| formula | symmetry | functional | effective hole mass [m_e] |
|---|---|---|---|
| Ba2ScNbO6 | Fm-3m, No. 225 | ML-r2SCAN | 2.12 |
| SrY(SO4)2 | P-1, No. 2 | ML-r2SCAN | 11.8 |
| C7H6O3S | P21/c | ML-r2SCAN+rVV10 | 5.7 |
| CaTl2RuSe2Br6 | P-1, No. 2 | ML-r2SCAN+rVV10 | 3.5 |